Approximate values from a learned model for possibly hypothetical materials (not first-principles results).

Within ML-r2SCAN meta-GGA, amorphous Zr61Si24Y15 oxide (remark: a learned potential made the glass) is found to have a static dielectric constant of 17.1.
Within ML-r2SCAN meta-GGA, amorphous Fe72Hf28 oxide (remark: a learned potential made the glass) is found to have a static dielectric constant of 16.9.
amorphous Te$_{0.73}$Bi$_{0.2}$W$_{0.07}$O$_{1.97}$ was studied in ML-r2SCAN meta-GGA (remark: a learned potential made the glass), where its static dielectric constant equals 24.6.
Within ML-r2SCAN meta-GGA, amorphous Ti-Al-Nb-O (cation ratio Ti:Al:Nb = 53:25:22) (remark: a learned potential made the glass) is found to have a static dielectric constant of 22.2.
Within ML-r2SCAN meta-GGA, amorphous P61Si39 at 2.172 g/cm³ (remark: a learned potential made the glass) is found to have a static dielectric constant of 13.9.
amorphous Sb14As6Se80 was studied in ML-r2SCAN meta-GGA (remark: a learned potential made the glass), where its static dielectric constant equals 14.1.
Within ML-r2SCAN meta-GGA, amorphous Ti$_{0.69}$Te$_{0.31}$O$_{2}$ (remark: a learned potential made the glass) is found to have a static dielectric constant of 26.7.
Within ML-r2SCAN meta-GGA, amorphous Ge31Sb17S26Se26 (remark: a learned potential made the glass) is found to have a static dielectric constant of 18.0.
amorphous Y$_{0.59}$Si$_{0.34}$Al$_{0.07}$O$_{1.67}$ was studied in ML-r2SCAN meta-GGA (remark: a learned potential made the glass), where its static dielectric constant equals 12.6.
Within ML-r2SCAN meta-GGA, amorphous Al$_{0.67}$Y$_{0.33}$O$_{x}$N$_{y}$ (N/(N+O) = 0.32) (remark: a learned potential made the glass) is found to have a static dielectric constant of 13.0.
amorphous Ge$_{0.58}$Ba$_{0.24}$W$_{0.12}$Bi$_{0.06}$O$_{1.85}$ was studied in ML-r2SCAN meta-GGA (remark: a learned potential made the glass), where its static dielectric constant equals 10.2.
Within ML-r2SCAN meta-GGA, amorphous Ge$_{0.82}$Ca$_{0.09}$Ti$_{0.09}$O$_{1.91}$ (remark: a learned potential made the glass) is found to have a static dielectric constant of 7.5.
Within ML-r2SCAN meta-GGA, amorphous Ta$_{0.49}$Ti$_{0.44}$Sc$_{0.07}$O$_{2.21}$ (remark: a learned potential made the glass) is found to have a static dielectric constant of 22.8.
amorphous Sn35Al32Ti27Hf6 oxide was studied in ML-r2SCAN meta-GGA (remark: a learned potential made the glass), where its static dielectric constant equals 15.3.
Within ML-r2SCAN meta-GGA, amorphous Nb$_{0.56}$Si$_{0.26}$W$_{0.18}$O$_{2.46}$ (remark: a learned potential made the glass) is found to have a static dielectric constant of 12.4.
amorphous Si–H (33 at.% Si and 67 at.% H, mass density 2.019 g cm⁻³) was studied in ML-r2SCAN meta-GGA (remark: a learned potential made the glass), where its static dielectric constant equals 7.9.